# Estimates from a network trained on simulations for known or invented materials (not calculations)

Fr2P2S6 (Immm)
functional: ML-r²SCAN+rVV10
elastic shear modulus: 6.3 GPa

TaB15N6O16 (Imma)
functional: ML-r²SCAN+rVV10
elastic shear modulus: 47.5 GPa

SrMnCo2Ge2 (P6/mmm)
functional: ML-DFT-r2SCAN
elastic shear modulus: 54 GPa

Ba2Bi2Hf2O11 (P2_1/m)
functional: ML-r²SCAN+U
elastic shear modulus: 54 GPa

Ba2Ca4Mg3F18 (I41/amd)
functional: ML-r²SCAN+U
elastic shear modulus: 35.7 GPa

La6CrO12 (Cc)
functional: ML-r²SCAN+U
elastic shear modulus: 40.2 GPa

Mg8ScZr7N16 (P-42m)
functional: ML-DFT-r2SCAN
elastic shear modulus: 133 GPa

TiIr4Au5 (P4/mmm)
functional: ML-DFT-r2SCAN
elastic shear modulus: 62 GPa